Machine-learning estimates, not calculations

[ML-predicted r²SCAN+rVV10] NaCl-type terbium arsenide (100) on a tantalum nitride (10-10) [P-6m2] substrate: work of separation = 1.3 J m⁻²
[ML-predicted r²SCAN+rVV10] 413 MAX phase AlTi4N3(0001) on an orthorhombic YCuS2(100) substrate (remark: this method failed a lab check: work of separation): work of separation = 2.14 J m⁻²
[ML-predicted r²SCAN+rVV10] cubic iron rhodium (110) on a tetragonal yttrium disilicide (001) substrate: work of separation = 3.12 J m⁻²
[ML-predicted r²SCAN+rVV10] fcc copper(111) on a trigonal Co2AlSi2(01-11) substrate: work of separation = 2.89 J m⁻²
[ML-predicted r²SCAN+rVV10] tetragonal AgYTe2(001) on a tetragonal calcium molybdate (001) substrate: work of separation = 0.81 J m⁻²
[ML-predicted r²SCAN+rVV10] ferroelectric orthorhombic hafnium oxide (100) on a rhombohedral iridium trifluoride (10-14) substrate: work of separation = 2.47 J m⁻²
[ML-predicted r²SCAN+rVV10] monoclinic CuAl(11-2) on an orthorhombic ruthenium diantimonide (010) substrate (remark: this method failed a lab check: work of separation): work of separation = 1.64 J m⁻²
[ML-predicted r²SCAN+rVV10] cubic cesium hexachloroplumbate(IV) (110) on a monoclinic dicopper tin trisulfide (010) substrate: work of separation = 0.47 J m⁻²
[ML-predicted r²SCAN+rVV10] tetragonal molybdenum dioxide (001) on an orthorhombic molybdenum digermanide (101) substrate: work of separation = 2.25 J m⁻²
[ML-predicted r²SCAN+rVV10] hexagonal dysprosium(10-10) on a tetragonal K2HgO2(001) substrate (remark: this method failed a lab check: work of separation): work of separation = 1.48 J m⁻²
[ML-predicted r²SCAN+rVV10] face-centered cubic palladium(111) on a tetragonal PZT 50/50 (110) [perovskite (100)] substrate (remark: this method failed a lab check: work of separation): work of separation = 1.44 J m⁻²
[ML-predicted r²SCAN+rVV10] cubic LuMg(110) on a tetragonal Nb5Te4(110) substrate: work of separation = 1.61 J m⁻²
[ML-predicted r²SCAN+rVV10] cubic barium fluoride (110) on a tetragonal Ba2ZnN2(001) substrate: work of separation = 0.81 J m⁻²
[ML-predicted r²SCAN+rVV10] P-3m1 Ni2In3(10-10) on Cmc21 Al4CO4(110) (remark: this method failed a lab check: work of separation): work of separation = 0.7 J m⁻²
[ML-predicted r²SCAN+rVV10] cubic tantalum carbide (100) on a tetragonal palladium sulfide (001) substrate (remark: this method failed a lab check: work of separation): work of separation = 1.83 J m⁻²
[ML-predicted r²SCAN+rVV10] cubic hafnium carbide (100) on a hexagonal rhenium(0001) substrate: work of separation = 3.68 J m⁻²